# Surrogate-model predictions (not first-principles results)

When tetragonal Ba2MgIr4As3 in No. 115 is calculated with ML-r2SCAN+rVV10, the dielectric loss factor ε″ at 633 nm wavelength is 17.4.
We ran ML-r2SCAN meta-GGA on monoclinic Lu2Mo4O15 in No. 14 and found that its e⁻ polaron eff. mass is 8.9 m_e.